Formula  Space group  Method  CB1–CB2 separation within the CBM spin channel [eV]
Ba2CePaPo6  Fm-3m  ML-r2SCAN meta-GGA  0.01
MgZn4CoO8  P-1  ML-r²SCAN+U  0.08
monoclinic magnesium indium vanadium oxide MgIn2V2O8  C2, no. 5  ML-r²SCAN+U  0.05
orthorhombic lanthanum cobalt fluoride LaCo2F7  Pnma, no. 62  ML-r²SCAN+U  0.01
weberite Na2CuGaF7  -  ML-r2SCAN meta-GGA  0.01
orthorhombic magnesium nickel oxide MgNiO2  Imma, no. 74  ML-r²SCAN+U  0.07
orthorhombic tantalum vanadium oxide Ta2VO7  Pnna, no. 52  ML-r²SCAN+U  0.01
trigonal potassium manganese yttrium chloride KMnYCl6  P312, no. 149  ML-r²SCAN+U+rVV10  0.02
triclinic magnesium nickel zirconium oxide MgNiZrO4  P1, no. 1  ML-r²SCAN+U  0.05
monoclinic potassium magnesium uranium sulfide K3Mg2US6  C2/m, no. 12  ML-r2SCAN meta-GGA  0.01
monoclinic cesium neptunium fluoride Cs3NpF6  C2/m, no. 12  ML-r²SCAN+rVV10  0.76
trigonal rubidium plutonium samarium oxide Rb3PuSm2O8  P-3m1, no. 164  ML-r2SCAN meta-GGA  0.02
triclinic gadolinium silver gallium oxide Gd8AgGa7O24  P1, no. 1  ML-r2SCAN meta-GGA  1.92
monoclinic thallium cobalt chromium selenide TlCoCrSe3  P21/m, no. 11  ML-r2SCAN meta-GGA  0.02
triclinic Co12Ru3S8O16  P-1, no. 2  ML-r²SCAN+U  0.06
C3H7NNiO7  P212121  ML-r²SCAN+U+rVV10  0.00
MnTiO4  P2/c  ML-r²SCAN+U  0.02
Li6CoI4Br4  I-4  ML-r²SCAN+U+rVV10  0.20
Zn2NiFeH6  P21/c  ML-r²SCAN+U  0.11
monoclinic Cs2RbAg3Os6O24  C2/m, no. 12  ML-r2SCAN meta-GGA  0.01
triclinic Rb6Na3V2Fe3F26  P1, no. 1  ML-r²SCAN+U  0.04
orthorhombic zinc chromium lead oxide ZnCr2PbO8  F222, no. 22  ML-r²SCAN+U  0.08
tetragonal La2GdYTa4O16  P-4, no. 81  ML-r2SCAN meta-GGA  0.03
triclinic C18H32CuN2O16  P-1, no. 2  ML-r²SCAN+rVV10  0.52